formula & symmetry & system & functional & remark & result \\
\hline
ScRe2 on AlSb(001) & - & - & ML-r2SCAN & - & interface energy 0.65 J/m² \\
non-crystalline Sn–Te–S (11 at.% Sn, 70 at.% Te and 19 at.% S) & - & - & ML-r²SCAN with HSE06's shift & a learned potential made the glass; this method failed a lab check & estimated Tauc gap 0.44 eV \\
film of I4̄2m Cu₂CdSiTe₄(001) on F4̄3m InP(111)B & - & - & ML-r²SCAN+rVV10 & this method failed a lab check & work of separation 1.26 J/m² \\
tetragonal Mg₂IrAg & P4/mmm & - & ML-r²SCAN+rVV10 & - & estimated band gap 0.00 eV \\
hexagonal Mg₂HfZr₃N₆ & P6₃/mmc & - & ML-r2SCAN & - & energy of formation -1.71 eV/atom \\
Cmc2₁ Zn₂PN₃(100)/P6₃/mmc GaSe(0001) heterojunction & - & - & ML-r²SCAN+rVV10 with HSE06 band edges & - & valence offset (film less substrate) -0.11 eV \\
amorphous Si63Zn26Mg11 oxide & - & - & ML-r2SCAN & a learned potential made the glass & static dielectric constant 6.16 \\
Ti(0001)/YVO₄(110) stack & - & - & ML-r²SCAN+rVV10 with HSE06 band edges & - & electron barrier 0.37 eV \\
monolayer WSe2 on CoSi2(110) & - & - & ML-r²SCAN+rVV10 & - & unrelaxed work of separation 0.51 J/m² \\
TaC on ZnO(10-10) & - & - & ML-r²SCAN with HSE06 band edges & this method failed a lab check & electron barrier -0.22 eV \\
MgGa2SiP4 & I-42m & - & ML-GW (G0W0 from r²SCAN) & - & estimated band gap 2.43 eV \\
Fm3̄m CaS(100) covered by I4̄ Ni₃P(100) & - & - & ML-r²SCAN+rVV10 with HSE06 band edges & this method failed a lab check & electron barrier 1.19 eV \\
trigonal AgSbTeSe & P3m1 & neutral Sb vacancy, Sb-rich growth conditions & ML-r²SCAN+rVV10 & - & defect formation energy 1.26 eV \\
tetragonal CaBiO₂I & I4mm & H at the O position, growth conditions giving the lowest defect formation energy & ML-r²SCAN with HSE06 band edges & further charges may be stable & formation energy with Fermi level in mid gap 0.97 eV \\
CaNi3Ga2 & P63/mmc & (20-21) surface & ML-r2SCAN & - & work function 3.75 eV \\
non-crystalline Ta₀.₅₃Sr₀.₃₂Hf₀.₁₅Ox & - & - & ML-r²SCAN+rVV10 & a learned potential made the glass & Young's modulus 80 GPa \\